A machine-learned model estimated all of the following values to approximate the stated functional; they are not calculations or measurements. Some random noise has been added.

Using ML-r2SCAN, we find that the dopant segregation energy (best interface site relative to the semiconductor interior, negative if the interface is preferred) for Zn on a host lattice site at the junction of Er3Si5 (AlB2 type with ordered vacancies) and Ge(110) (remark: an idealized interface) is -0.81 eV.
The ML-HSE06 prediction for the incremental binding energy (separate cluster and interstitial minus the combined complex, all neutral) of the complex formed when the Ag interstitial joins a vacancy with four Mg on neighbouring lattice sites in silicon is about 3.3 eV.
Here the work of adhesion (energy per area to part the interface into relaxed surfaces, leaving the impurity where the energy is lower) for the Al(111)-on-ε-TaN-type TaN(11-20) interface carrying 1.2e15 atoms/cm² of C (remark: this method has passed no lab check, and failed one on pairs that react) is given by ML-r2SCAN+rVV10 as 1.58 J/m².
With the ML-r2SCAN functional, the dopant segregation energy for the Au/Ge(111) heterointerface hosting substitutional In on the Ge site (remark: an idealized interface) works out to -1.1 eV.
With ML-HSE06, the trap binding energy (last interstitial only, all species neutral, positive if trapped) for Zn at an interstitial site bound to a dopant-vacancy complex of composition N3V in silicon is about 3.2 eV.
The ML-HSE06 value of the neutral-pair binding energy (positive when the pair is more stable than its separate neutral parts) for a pair of adjacent defects in Hf0.5Zr0.5O2 in hafnia's polar orthorhombic form, with Hf and Zr in alternate (001) planes comprising a single Fe interstitial and a single Cu atom replacing Hf is 6.0 eV.
Using ML-HSE06, we find that the neutral-pair binding energy (positive when the pair is more stable than its separate neutral parts) for the Zr interstitial as a nearest neighbour of substitutional Li on the B site in BN (F-43m) is 9.05 eV.
Method: ML-HSE06; property: neutral complex binding energy; structure: LaAlO3 containing Mn on the Al sublattice and substitutional Zr on the Al site as nearest neighbours; value: 0.5 eV.
The ML-HSE06 value of the neutral-interstitial binding energy for a single Al interstitial added to a cluster of three Mg substituted next to a vacancy in silicon is 3.07 eV.
Q: What is the ML-r2SCAN dopant segregation energy (best interface site relative to the semiconductor interior, negative if the interface is preferred) for an interface between Pt and Si(001) containing Be at a site normally held by Si (remark: an idealized interface)? A: -1.9 eV.
For Bi at a site normally held by O as a nearest neighbour of a single Li atom replacing Al in θ-Al2O3, the ML-HSE06 neutral binding energy (referenced to the two isolated neutral defects, positive if pairing is favoured) is about 5.2 eV.
The ML-r2SCAN number for the interface segregation energy (referenced to the dopant inside the semiconductor, negative if the best interface site attracts it) of a substitutional Sb atom at the buried interface of NiGe (MnP type)-covered Si(111) (remark: an idealized interface) is -0.8 eV.
We consider a defect pair in SiGe with the Cd-on-Ge substitution next to the B_Si substitutional defect, for which the ML-HSE06 neutral-state binding energy is 0.5 eV.
The table lists the ML-r2SCAN bulk-to-interface segregation energy for the NiGa/SiGe(001) interface with Mg on a host lattice site (remark: an idealized interface) as -1.4 eV.
Our ML-r2SCAN estimate of the interface segregation energy (referenced to the dopant inside the semiconductor, negative if the best interface site attracts it) for the Sn_Si substitutional defect at the interface of SiGe(001) with an overlayer of CaGe (remark: an idealized interface) is -0.2 eV.
This section concerns the nearest-neighbour pair of a single H interstitial and substitutional Sr on the Al site in zinc-blende AlAs, whose defect-pair binding energy (all species neutral, positive for attraction) in ML-HSE06 is 2.7 eV.
